Estimates, from a fitted model

Columns: ML-estimated elastic constant C13 [GPa]; ML-estimated thermal conductivity [W/(m K)]; ML-estimated Debye θ [K]; ML-estimated volume per atom [Å^3]; ML-estimated enthalpy of formation [eV atom⁻¹]
Na1 O1 Rb1 (I4/mmm) 20.5 1.7 260 18.84 -1.3
InAsS4 22.3 2.1 200 24.7 -0.35